Output of a DFT surrogate for real and hypothetical materials (not simulated directly):

Formula  Space group  Functional  Result
Ba₂IrRhSi₂  Ibam, No. 72  ML-DFT (r2SCAN)  Fermi velocity vF (rms) 3.86 ×10⁵ m/s
CaZr2Ga2S4O6  C2/m  ML-DFT (r2SCAN)  r²SCAN bandgap excluding SOC 1.97 eV